Rough figures, taken from calculations and perturbed at random.

With exchange and correlation described by approximate r²SCAN, the lowest energy found relative to the nearest-neighbour configuration for defects 4.01 Å apart in charge state -1 for the N-Ga pair (N_O–Ga_In) in bixbyite indium sesquioxide (Ia-3, #206) is about 0.14 eV.
For a system consisting of the Te-Te pair (Te_P–Te_P) in GaP (gallium(III) phosphide), the approximate r²SCAN lowest energy found relative to the nearest-neighbour configuration for defects 5.45 Å apart in charge state +2 is about 0.1 eV.
Q: What is the approximate r²SCAN lowest energy found relative to the nearest-neighbour configuration for defects 4.94 Å apart in charge state -2 for the Ti-C pair (Ti_Zr–C_O) in m-zirconium oxide? A: about 0.5 eV.
For the lowest energy found relative to the nearest-neighbour configuration for defects 5.45 Å apart in charge state +1 of Sb on Si's site next to a vacancy of Si in diamond cubic Si (Fd-3m), approximate r²SCAN yields about 1.10 eV.
Going by approximate r²SCAN, the lowest energy found relative to the nearest-neighbour configuration for defects 5.45 Å apart in charge state 0 for the P-Al pair (P_Si–Al_Si) in Si (silicon) should be 0.79 eV.
For the Y-F pair (Y_Hf–F_O) in o-hafnium dioxide (Pca21, #29), we find the approximate r²SCAN lowest energy found relative to the nearest-neighbour configuration for defects 4.8 Å apart in charge state 0 to be about 0.48 eV.
Result for the Zr-O pair (Zr_Al–O_N) in AlN (aluminum nitride), approximate r²SCAN level, lowest energy found relative to the nearest-neighbour configuration for defects 3.64 Å apart in charge state +2: -0.09 eV.
Note on the P-N pair (P_S–N_S) in 2H-molybdenum(IV) sulfide (remark: N_S–P_S(-2) has its parts in two layers): lowest energy found relative to the nearest-neighbour configuration for defects 4.77 Å apart in charge state -2 with approximate r²SCAN is about -0.02 eV.
The value we adopt for the approximate r²SCAN lowest energy found relative to the nearest-neighbour configuration for defects 3.56 Å apart in charge state -2 of the N-Al pair (N_O–Al_Si) in ZrSiO4 (zirconium orthosilicate) (I41/amd, #141) is -0.87 eV.
With exchange and correlation described by approximate r²SCAN, the lowest energy found relative to the nearest-neighbour configuration for defects 4.31 Å apart in charge state -1 for the Sr-F pair (Sr_Zr–F_O) in monoclinic zirconium oxide is 0.51 eV.
This section concerns the S-Be pair (S_O–Be_Ga) in monoclinic gallia, whose lowest energy found relative to the nearest-neighbour configuration for defects 3.3 Å apart in charge state -1 in approximate r²SCAN is about 0.3 eV.
Note that the approximate r²SCAN lowest energy found relative to the nearest-neighbour configuration for defects 4.6 Å apart in charge state -1 for the Nb-C pair (Nb_Hf–C_O) in baddeleyite-type hafnium dioxide is 1.41 eV.
For the La-F pair (La_Hf–F_O) in ordered Hf0.5Zr0.5O2 (Pc, #7, modeled as an ordered alloy), the lowest energy found relative to the nearest-neighbour configuration for defects 4.74 Å apart in charge state 0 at the approximate r²SCAN level of theory is about -0.06 eV.
As for Zr on La's site next to a vacancy of O in hexagonal La2O3 (P-3m1), the lowest energy found relative to the nearest-neighbour configuration for defects 4.64 Å apart in charge state +3 with approximate r²SCAN comes out at 0.89 eV.
Turning to the P-N pair (P_Ge–N_O) in hexagonal germanium oxide, the approximate r²SCAN lowest energy found relative to the nearest-neighbour configuration for defects 4.08 Å apart in charge state 0 amounts to about 0.7 eV.
For the F-Al pair (F_O–Al_Si) in zircon-type ZrSiO4, the approximate r²SCAN lowest energy found relative to the nearest-neighbour configuration for defects 3.56 Å apart in charge state 0 is 1.1 eV.
